Estimated by a model fitted to DFT

[ML-predicted HSE06] 4H-SiC (space group P63mc), Cl_i defect next to one H atom in an interstitial position (remark: shallow levels aren't counted): 0/-2 charge-state transition energy above the VBM = 3.09 eV
[ML-HSE06] ferroelectric orthorhombic HfO2, complex of substitutional Fe on the Hf sublattice and a Na atom occupying a Hf site (remark: shallow levels aren't counted): transition level above valence band (+2/+1) = 0.45 eV